Formula, Symmetry, Functional, Remark, Result
GaSiHSe, Pnma, "ML-r²SCAN, without spin-orbit coupling", -, electron band mass 0.4 m0
"β-(AlxGa1−x)2O3 (x = 0.25)/β-AlxIn1−xGaO3 (x = 0.75) interface, pseudomorphic on β-AlIn0.25Ga0.75O3(001)", -, an ML model of a dielectric-dependent hybrid + SOC, this method failed a lab check, barrier height for electrons going from β-Al0.5Ga1.5O3 to β-Al0.75In0.25GaO3 0.0 eV
UPtGa5, P4/mmm, ML-DFT-r2SCAN, -, G 60 GPa
amorphous As30Ge7Se38S25, -, ML-r²SCAN+rVV10, a learned potential made the glass, Young's modulus 14 GPa